These calculated values have been blurred a little, so none is exact

{"compound": "cubic O₃Y₂", "system": "Y vacancy neighboring N incorporated on the O sublattice", "method": "approximate DFT-HSE06", "(1+/0) level's depth below the conduction band minimum [eV]": 3.42}
{"compound": "θ-Al2O3", "space_group": "C2/m", "system": "Hf on Al's site next to Hf on Al's site", "method": "approximate DFT-HSE06", "(2+/1+) level's depth below the conduction band minimum [eV]": 1.96}
{"compound": "N₂OSi₂", "space_group": "Cmc2₁", "system": "O vacancy neighboring C incorporated on the N sublattice", "method": "approximate DFT-HSE06", "(1+/0) level's depth below the conduction band minimum [eV]": 4.76}
{"compound": "HfO₄Si", "space_group": "I4₁/amd", "system": "B incorporated on the Si sublattice", "method": "approximate DFT-HSE06", "(0/1-) level's depth below the conduction band minimum [eV]": 6.21}
{"compound": "α-quartz SiO2", "space_group": "P3221", "system": "Al on Si's site next to F on O's site", "method": "approximate DFT-HSE06", "(1+/0) level's depth below the conduction band minimum [eV]": 7.56}
{"compound": "β-Si3N4", "space_group": "P63/m", "system": "Ge on Si's site next to Ti on Si's site", "method": "approximate DFT-HSE06", "remark": "Ge_Si–Ti_Si(-3) has rearranged away from the named sites; some electrons of Ge_Si–Ti_Si(-3) may be the host's own", "(1-/3-) level's depth below the conduction band minimum [eV]": 0.8}
{"compound": "ordered Hf₀.₅Zr₀.₅O₂", "space_group": "Pc", "system": "C incorporated on the O sublattice neighboring Al incorporated on the Zr sublattice, alloy in an ordered configuration", "method": "approximate DFT-HSE06", "(3+/0) level's depth below the conduction band minimum [eV]": 2.07}
{"compound": "zircon (O₄SiZr)", "system": "O vacancy neighboring P incorporated on the Si sublattice", "method": "approximate DFT-HSE06", "(3+/1+) level's depth below the conduction band minimum [eV]": 3.79}
{"compound": "wurtzite GaN", "space_group": "P63mc", "system": "Mn on Ga's site next to a vacancy of Ga", "method": "approximate DFT-HSE06", "(1+/0) level's depth below the conduction band minimum [eV]": 2.33}
{"compound": "baddeleyite-type HfO₂", "system": "O vacancy neighboring S incorporated on the O sublattice", "method": "approximate DFT-HSE06", "remark": "S_O–v_O(+6) is lower with its parts further apart; S_O–v_O(+6) has rearranged away from the named sites; S_O–v_O(+6) may not be converged; the host may rearrange around S_O–v_O(+6); a level of S_O–v_O may be missing", "(6+/4+) level's depth below the conduction band minimum [eV]": 5.02}
{"compound": "zinc blende InP", "system": "In vacancy neighboring antisite P on the In sublattice", "method": "approximate DFT-HSE06", "remark": "P_In–v_In(+1) can rearrange into a lower defect; P_In–v_In can rearrange into a lower defect", "(1+/0) level's depth below the conduction band minimum [eV]": 0.86}